| crystal | space group | case | functional | four phonon percent of heat carrying phonons scattering |
|---|---|---|---|---|
| Ag1 Fr2 P1 S4 | P-1 | for T = 300 K | ML-r2SCAN+rVV10 | 21 |
| Au1 F9 O3 Sc3 Y1 | Pna2_1 | for T = 300 K | ML-r²SCAN | 12 |